The numbers that follow are not calculations or measurements: all are machine-learned estimates of what the specified method would give. Some random noise has been added.

For H at a site normally held by Ge with substitutional Na on the Si site as its nearest neighbour in SiGe (F-43m) (remark: all defects neutral), the defect-pair binding energy at the estimated HSE06 level of theory is about 2.73 eV.
Evaluating the relaxed work of separation (impurity left on the energetically preferred surface) for the Ag(111)-on-MnP-type NiGe(111) interface carrying 12.3 F atoms per square nanometre (remark: this method has passed no lab check, and failed one on pairs that react) with estimated r2SCAN+rVV10 gives about 1.4 J/m2.
Method: estimated r2SCAN+rVV10; property: separation energy per unit area (after relaxation, impurity kept on the side that minimizes the energy); structure: the Ru(0001)/TaN(11-20) (ε-TaN structure) boundary decorated with 0.47 ML of C (remark: this method has passed no lab check, and failed one on pairs that react); value: 2.6 J/m².
Within estimated r2SCAN+rVV10, the relaxed interfacial work of separation for Pb(001) deposited over Cl at 5.4 atoms per nm² on Al-ended 211 MAX-type Ti2AlN(0001) (remark: this method has passed no lab check, and failed one on pairs that react) comes to 0.6 J/m².
Within estimated HSE06, the pairwise binding energy for Mo on the Si sublattice and substitutional Ag on the Si site side by side in SiC (P63mc) (remark: all defects neutral) comes to 0.93 eV.
Turning to the Sc interstitial at the interface of RhSi on Si(001) (remark: an idealized interface), the estimated r2SCAN segregation energy amounts to -3.4 eV.
Next is C occupying one Te site and Al substituting for Cd in adjacent positions in the zinc-blende CdTe lattice (remark: all defects neutral), where estimated HSE06 puts the defect-pair binding energy at about 1.9 eV.
Here the binding energy (energy released when two neutral defects form a neutral pair) for an extra vanadium atom between lattice sites with an extra Fe atom between lattice sites as its nearest neighbour in rutile SnO2 is given by estimated HSE06 as -0.03 eV.
In estimated HSE06, the interstitial trapping energy (energy before capture minus energy after, neutral charge states throughout) associated with a monovacancy with one Te substituted in its first shell in Si (Fd-3m) after capturing an interstitial Pd atom is 3.73 eV.
Estimated HSE06 predicts the association energy (energy released on pairing, with all species neutral) for a complex of a single vanadium atom replacing Ge and the Sr_Ge substitutional defect at nearest-neighbour separation in SiGe, ordered as zinc blende (the real alloy is random) to be 1.8 eV.
